Machine-learning estimates, not calculations

When V_O-mediated Cl_O diffusion in lanthana (No. 164) (hexagonal, triply positive) is calculated with ML-predicted HSE, the migration barrier is 1.34 eV.
When Be_i migration in cadmium telluride (No. 216) (zinc-blende, doubly positive) is calculated with ML-HSE, the migration barrier is 0.73 eV.
We ran ML-r²SCAN on Sb_i migration in LAO (No. 167) (rhombohedral, singly negative) and found that its migration barrier is 0.87 eV.
When vacancy-mediated vanadium diffusion on the nitrogen sublattice in tantalum mononitride (No. 187) (WC-type) is calculated with estimated r²SCAN, the migration barrier is 4.72 eV.
When Fe_i migration in gallium(III) arsenide (No. 216) (zinc-blende, triply positive) is calculated with estimated r²SCAN, the migration barrier is 0.88 eV.
When Si_i migration in zinc(II) selenide (No. 216) (zinc-blende, net charge +4) is calculated with ML-r²SCAN, the migration barrier is 1.84 eV.
When Hf migration by the vacancy mechanism in YOF (R-3m) (rhombohedral, on Y's site, paired with a vacancy of Y, charge -2) is calculated with estimated r²SCAN, the migration barrier is 3.32 eV.
We ran ML-r²SCAN on vanadium migration by the interstitial mechanism in SiGe (F-43m) (ordered zinc-blende, charge 0) and found that its migration barrier is 1.44 eV.
We ran ML-HSE on Br_i migration in aluminum arsenide (No. 216) (zinc-blende, singly positive) and found that its migration barrier is 1.35 eV.
We ran ML-predicted r²SCAN on V_Si-mediated Ag_Si diffusion in cobalt disilicide (No. 225) (fluorite-type) and found that its migration barrier is 1.82 eV.
We ran ML-estimated r²SCAN on V_Ga-mediated Y_Ga diffusion in gallium antimonide (No. 216) (zinc-blende, singly negative) and found that its migration barrier is 1.92 eV.
When Ru_i migration in zinc(II) oxide (No. 186) (wurtzite, singly positive) is calculated with surrogate r²SCAN, the migration barrier is 0.86 eV.